Machine-learning estimates, not calculations

Formula; Functional; Remark; Work of separation [J/m²]
Pm-3m TmIn3(100) on Fm-3m TiN(100); ML-predicted r2SCAN+rVV10; -; 1.38
Pm-3m Cu3Au(111) on Fd-3m Fe3O4(111); ML-predicted r2SCAN+rVV10; -; 2.36
Ta4N5 (100) [I4/m] grown on Mo2N (001) [I4_1/amd]; ML-predicted r2SCAN+rVV10; -; 2.8
TaB2 (10-12) [P6/mmm] grown on Yb (100) [Fm-3m]; ML-predicted r2SCAN+rVV10; -; 2.6
Cu3Au (111)/Nb2O5 (110) (B-type pentoxide structure); ML-predicted r2SCAN+rVV10; this method failed a lab check: a work of adhesion's change between two substrates; 0.93
NbPd3 (101) [I4/mmm] grown on PdTe2 (0001) [P-3m1]; ML-predicted r2SCAN+rVV10; -; 2.92
Y2C (10-14) [R-3m] grown on NbAu2 (10-11) [P6/mmm]; ML-predicted r2SCAN+rVV10; -; 2.79
Ce (111)/WO3 (001) (monoclinic tungsten trioxide structure); ML-predicted r2SCAN+rVV10; this method failed a lab check: a work of adhesion's change between two substrates; 3.08
NdZn (100) [Pm-3m] grown on CuGaS2 (110) [I-42d]; ML-predicted r2SCAN+rVV10; this method failed a lab check: work of separation; 2.08
Zr (0001) [P6_3/mmc] grown on PbO (100) [Pbcm]; ML-predicted r2SCAN+rVV10; this method failed a lab check: work of separation; 1.17
ZrS (001) [P4/nmm] grown on Cu2ZnSnS4 (100) [I-4]; ML-predicted r2SCAN+rVV10; this method failed a lab check: work of separation; 0.75
InAs (110) [F-43m] grown on CuInO2 (01-12) [R-3m]; ML-predicted r2SCAN+rVV10; -; 1.05
Ce (111)/HfO2 (101) (tetragonal zirconia structure); ML-predicted r2SCAN+rVV10; this method failed a lab check: a work of adhesion's change between two substrates; 1.73
Ni3Ge (100) [Pm-3m] grown on BaS3 (001) [P-42_1m]; ML-predicted r2SCAN+rVV10; this method failed a lab check: work of separation; 2.97
YB4 (001) [P4/mbm] grown on Ta2O5 (111) [C2/c]; ML-predicted r2SCAN+rVV10; this method failed a lab check: work of separation; 2.44
I41/a BaWO4(001) on R-3m NaErS2(10-14); ML-predicted r2SCAN+rVV10; -; 0.77
Fd-3m LuRh2(111) on Fm-3m Mg2Ge(111); ML-predicted r2SCAN+rVV10; this method failed a lab check: work of separation; 2.34
Sr(001) on CoO-ended PtCoO2(01−11) (delafossite structure); ML-predicted r2SCAN+rVV10; this method has passed no lab check, and failed one on pairs that react; 2.49
Pm-3m YPt3(100) on Pnma ScAlO3(001); ML-predicted r2SCAN+rVV10; this method failed a lab check: work of separation; 1.56
Ca3VN3 (100) [Cmcm] grown on RbI (100) [Fm-3m]; ML-predicted r2SCAN+rVV10; -; 0.34
HfS2 (0001) [P-3m1] grown on NaI (110) [Fm-3m]; ML-predicted r2SCAN+rVV10; -; 0.2
InTaO4 (010) [P2/c] grown on V2O5 (001) [P2_1/m]; ML-predicted r2SCAN+rVV10; -; 0.25
Y2Ge2O7 (001) [P4_32_12] grown on BaSe (100) [Fm-3m]; ML-predicted r2SCAN+rVV10; -; 0.83
Fd-3m ZrW2(100) on P4/nmm Ta2Se(001); ML-predicted r2SCAN+rVV10; -; 1.91
Ru (10-10) [P6_3/mmc] grown on TaON (100) [P2_1/c]; ML-predicted r2SCAN+rVV10; this method failed a lab check: work of separation; 1.72
SrMg (111) [Pm-3m] grown on SrGeTeO6 (0001) [P312]; ML-predicted r2SCAN+rVV10; this method failed a lab check: work of separation; 1.52
TiSi2 (010) [Cmcm] grown on K2MgH4 (001) [I4/mmm]; ML-predicted r2SCAN+rVV10; this method failed a lab check: work of separation; 0.63
MgSe (100) [Fm-3m] grown on La3TaO7 (001) [Cmcm]; ML-predicted r2SCAN+rVV10; -; 1.07
ScSi (001) [Cmcm] grown on NbAs (001) [I4_1md]; ML-predicted r2SCAN+rVV10; -; 3.24
Pt3Sn (111)/Ca-terminated CaTiO3 (010) (orthorhombic perovskite structure); ML-predicted r2SCAN+rVV10; this method failed a lab check: a work of adhesion's change between two substrates; 1.05
Fd-3m Pd13Te3(111) on P6322 BaAl2O4(0001); ML-predicted r2SCAN+rVV10; this method failed a lab check: work of separation; 1.5
Hf3Te2 (001) [I4/mmm] grown on TaP (001) [I4_1md]; ML-predicted r2SCAN+rVV10; -; 1.91